README: all listed values are machine-learned estimates of what the stated method would give and should not be cited as calculations or measurements. Some random noise has been added.

Next is Nb(110) on anti-CdI2-structured Ta2C(0001) with 2/3 ML of hydrogen trapped beneath the film (remark: not checked against measurements), where ML-predicted r2SCAN meta-GGA puts the relaxed film-substrate work of separation at 3.9 J m-2.
Density functional theory with ML-predicted r2SCAN meta-GGA puts the segregation energy per dopant atom for an extra gold atom between lattice sites at the boundary between Si(111) and a film of W5Si3 (remark: an idealized interface) at -2.2 eV.
Based on ML-predicted r2SCAN meta-GGA, the minimum segregation energy (interface minus semiconductor interior, at the most favourable site) for a single germanium atom replacing Si at the interface of Si(111) with an overlayer of Hf3Si2 (remark: an idealized interface) is estimated at -0.08 eV.
For the segregation energy (minimum dopant energy over interface sites minus its energy within the semiconductor) of an interface between CuAl and Si(100) containing substitutional beryllium on the Si site (remark: an idealized interface), ML-predicted r2SCAN meta-GGA yields -1.7 eV.
Density functional theory with ML-predicted HSE06 hybrid DFT puts the E_b (neutral pair from neutral constituents, isolated defects minus complex) for the Br_O-Cuᵢ associate in cuprite (Cu₂O) at 0.5 eV.
Within the ML-predicted r2SCAN meta-GGA approximation, the segregation energy for substitutional phosphorus sitting between the Pt2Si film and the Si(110) surface (remark: an idealized interface) takes the value -1.3 eV.
In the ML-predicted r2SCAN meta-GGA description of the AgMg(110)/fluorite-structured CoSi2(111) interface with an amount of oxygen equivalent to 0.62 ML (remark: not checked against measurements), the work of separation (relaxed separated slabs minus the joined interface, per unit area, with the impurity on its preferred side) is about 1.94 J m-2.
For the E_bind (energy cost of separating the pair) for neutral defects for a defect pair of a vacant Ge site and substitutional Sn on the Ge site (VGe–SnGe) in zinc-blende SiGe (F-43m, an ordered alloy), the ML-predicted HSE06 hybrid DFT value is 1.05 eV.
The ML-predicted HSE06 hybrid DFT data give the Eb for neutral defects (> 0 is attractive) for interstitial Pd next to interstitial W in rutile SnO2 (P42/mnm) as 1.2 eV.
Density functional theory with ML-predicted r²SCAN+rVV10 puts the interfacial work of separation (both surfaces relaxed, impurity retained by the one that binds it more strongly) for Ru(0001) on In2O3(0001) (corundum type) with nitrogen at a coverage of 1/4 ML where the two meet (remark: this method failed a lab check: a work of adhesion's change between two substrates) at 0.9 J m-2.
The ML-predicted HSE06 hybrid DFT number for the pairing energy (neutral defects, positive = bound) of a pair made of a Te-for-As substitution and Ni at an interstitial site (Te$_{\mathrm{As}}$–Ni$_{\mathrm{i}}$) in CuAu-type In$_{0.5}$Ga$_{0.5}$As (ordered alloy phase) is 0.4 eV.
The binding energy (positive if they attract) (between neutral defects) obtained with ML-predicted HSE06 hybrid DFT for P on C's site next to interstitial S in 4H-SiC (P63mc) is 2.2 eV.
For a defect pair of a H-for-As substitution and an O-for-As substitution (H_{As}–O_{As}) in CuAu-I ordered InGaAs2 (an ordered alloy), the ML-predicted HSE06 hybrid DFT binding energy (positive if they attract) (between neutral defects) is 0.27 eV.
